A fitted model's guesses for known or invented materials.

NaYI4 (space group P2/m) was studied in ML-HSE06, where its high-frequency dielectric constant equals 3.7.
ZnRhInO4 (space group Imma, no. 74) was studied in ML-r2SCAN, where its high-frequency dielectric constant ε∞ (r2SCAN) equals 5.4.
CoVO4 (space group Cmcm, no. 63) was studied in ML-HSE06, where its high-frequency dielectric constant equals 5.2.
Pr2Cu2WI6O22 (space group P-3m1, no. 164) was studied in ML-r2SCAN, where its high-frequency dielectric constant ε∞ (r2SCAN) equals 4.5.
(PH4)2NaFeF6 (space group Fm-3m) was studied in ML-HSE06, where its high-frequency dielectric constant equals 2.3.
Within ML-r2SCAN and HSE06, Y2Mo(TiO4)2(TeO3)2 (space group P-1) is found to have a high-frequency dielectric constant of 4.4.
BaB3N4H (space group Pnma, no. 62) was studied in ML-r2SCAN, where its high-frequency dielectric constant equals 4.0.
Within ML-HSE06, Sr2CdP2 (space group Cmc2_1, no. 36) is found to have a high-frequency dielectric constant of 7.8.